Estimated by a model fitted to DFT

| formula | method | remark | interfacial work of separation [J m⁻²] |
|---|---|---|---|
| tungsten diselenide (0001) deposited on RuAl<sub>2</sub>(001) | ML-estimated r2SCAN+rVV10 | - | 0.5 |
| Zr<sub>3</sub>GeO<sub>8</sub>(001) deposited on barium tungstate (001) | ML-estimated r2SCAN+rVV10 | - | 0.9 |
| Fd-3m LaRu2(110) on Fd-3m YPt2(110) | ML-estimated r2SCAN+rVV10 | - | 3.9 |
| sodium antimonide (10-10) deposited on CsCuO(100) | ML-estimated r2SCAN+rVV10 | - | 0.4 |
| Zr<sub>2</sub>Ni(101) deposited on zinc cyanamide (110) | ML-estimated r2SCAN+rVV10 | this method failed a lab check: work of separation | 1.7 |
| AuSn(10-10) deposited on dinickel silicide (100) | ML-estimated r2SCAN+rVV10 | - | 2.3 |
| Ti<sub>2</sub>AlC(0001) deposited on neodymium oxytelluride (103) | ML-estimated r2SCAN+rVV10 | this method failed a lab check: work of separation | 2.1 |
| Fm-3m Co(111) on C2/m Ga4GeO8(20-1) | ML-estimated r2SCAN+rVV10 | this method failed a lab check: work of separation | 0.7 |